{"compound": "amorphous P51Si34Ti15 oxide", "method": "ML-r²SCAN+rVV10", "remark": "a learned potential made the glass", "Young's modulus [GPa]": 60}
{"compound": "amorphous Ga53Cu47 oxide", "method": "ML-r²SCAN+rVV10", "remark": "a learned potential made the glass", "Young's modulus [GPa]": 93}
{"compound": "Si31.4B2.4O66.3 glass", "method": "ML-r²SCAN+rVV10", "remark": "a learned potential made the glass", "Young's modulus [GPa]": 62}
{"compound": "B5Fe92Zn3 metallic glass", "method": "ML-r2SCAN meta-GGA", "remark": "a learned potential made the glass; the modulus is about 15% above a fully relaxed glass's", "Young's modulus [GPa]": 145}
{"compound": "Zr24.4Al7.9Mg3.6O64.2 glass", "method": "ML-r²SCAN+rVV10", "remark": "a learned potential made the glass", "Young's modulus [GPa]": 141}
{"compound": "In27.9Na20.2O51.9 glass", "method": "ML-r²SCAN+rVV10", "remark": "a learned potential made the glass", "Young's modulus [GPa]": 73}
{"compound": "B34.24Te3.89Nb0.78O61.09 glass", "method": "ML-r²SCAN+rVV10", "remark": "a learned potential made the glass", "Young's modulus [GPa]": 33.8}
{"compound": "Si24.2Mg13.6O62.1 glass", "method": "ML-r²SCAN+rVV10", "remark": "a learned potential made the glass", "Young's modulus [GPa]": 83}
{"compound": "amorphous W80B7Cu8Si5", "method": "ML-r2SCAN meta-GGA", "remark": "a learned potential made the glass; the modulus is about 15% above a fully relaxed glass's", "Young's modulus [GPa]": 223}
{"compound": "Zn20.5W8.6Ge8.2O62.7 glass", "method": "ML-r²SCAN+rVV10", "remark": "a learned potential made the glass", "Young's modulus [GPa]": 64}
{"compound": "Si17.2La11.3Al8O63.4 glass", "method": "ML-r²SCAN+rVV10", "remark": "a learned potential made the glass", "Young's modulus [GPa]": 79}
{"compound": "Zr–La–O–N glass (32.4 at.% Zr, 7.1 at.% La, 30.2 at.% O and 30.2 at.% N)", "method": "ML-r²SCAN+rVV10", "remark": "a learned potential made the glass", "Young's modulus [GPa]": 129}
{"compound": "Zn29.8Si8.4W3.8O58 glass", "method": "ML-r²SCAN+rVV10", "remark": "a learned potential made the glass", "Young's modulus [GPa]": 79}
{"compound": "amorphous Ga56Ta44 oxide", "method": "ML-r²SCAN+rVV10", "remark": "a learned potential made the glass", "Young's modulus [GPa]": 91}
{"compound": "amorphous C74Ni18N8 at 2.812 g/cm³", "method": "ML-r²SCAN+rVV10", "remark": "a learned potential made the glass", "Young's modulus [GPa]": 395}
{"compound": "In24.7Ga14.34Sn0.8O60.16 glass", "method": "ML-r²SCAN+rVV10", "remark": "a learned potential made the glass", "Young's modulus [GPa]": 112}
{"compound": "amorphous Mo55Zr45 oxide", "method": "ML-r²SCAN+rVV10", "remark": "a learned potential made the glass", "Young's modulus [GPa]": 68}
{"compound": "non-crystalline CoFeNiB (atomic ratio Co:Fe:Ni:B = 63:15:13:9)", "method": "ML-r2SCAN meta-GGA", "remark": "a learned potential made the glass; the modulus is about 15% above a fully relaxed glass's", "Young's modulus [GPa]": 153}
{"compound": "amorphous As18Sr6Se56S20", "method": "ML-r²SCAN+rVV10", "remark": "a learned potential made the glass", "Young's modulus [GPa]": 14.4}
{"compound": "non-crystalline NiZrP (atomic ratio Ni:Zr:P = 51:33:16)", "method": "ML-r2SCAN meta-GGA", "remark": "a learned potential made the glass; the modulus is about 15% above a fully relaxed glass's", "Young's modulus [GPa]": 127}
{"compound": "Hf24.5Si7.3P1.3O66.9 glass", "method": "ML-r²SCAN+rVV10", "remark": "a learned potential made the glass", "Young's modulus [GPa]": 120}
{"compound": "amorphous Zr75W12Mo13", "method": "ML-r2SCAN meta-GGA", "remark": "a learned potential made the glass; the modulus is about 15% above a fully relaxed glass's", "Young's modulus [GPa]": 74}
{"compound": "Si16.8Al13.6Y6.2O63.4 glass", "method": "ML-r²SCAN+rVV10", "remark": "a learned potential made the glass", "Young's modulus [GPa]": 93}
{"compound": "amorphous La54Hf39Si7 oxide", "method": "ML-r²SCAN+rVV10", "remark": "a learned potential made the glass", "Young's modulus [GPa]": 97}
{"compound": "SiN:H glass (62 at.% Si, 13 at.% N and 25 at.% H, 2.246 g/cm3)", "method": "ML-r²SCAN+rVV10", "remark": "a learned potential made the glass", "Young's modulus [GPa]": 98}
{"compound": "amorphous Ga at 3.149 g/cm³", "method": "ML-r²SCAN+rVV10", "remark": "a learned potential made the glass", "Young's modulus [GPa]": 139}
{"compound": "Al14Si12.2Ge7.9Lu1.8O64 glass", "method": "ML-r²SCAN+rVV10", "remark": "a learned potential made the glass", "Young's modulus [GPa]": 83}
{"compound": "Zn16.8In11.9Ge10.2Sn2O59.1 glass", "method": "ML-r²SCAN+rVV10", "remark": "a learned potential made the glass", "Young's modulus [GPa]": 93}
{"compound": "a-Zr0.54Ti0.46O2", "method": "ML-r²SCAN+rVV10", "remark": "a learned potential made the glass", "Young's modulus [GPa]": 133}
{"compound": "GeTeSe glass (atomic ratio Ge:Te:Se = 31:59:10)", "method": "ML-r²SCAN+rVV10", "remark": "a learned potential made the glass", "Young's modulus [GPa]": 20.7}
{"compound": "GeSiTeSe glass (atomic ratio Ge:Si:Te:Se = 3:4:46:47)", "method": "ML-r²SCAN+rVV10", "remark": "a learned potential made the glass", "Young's modulus [GPa]": 16.2}
{"compound": "Sr41Y7.2O51.8 glass", "method": "ML-r²SCAN+rVV10", "remark": "a learned potential made the glass", "Young's modulus [GPa]": 56}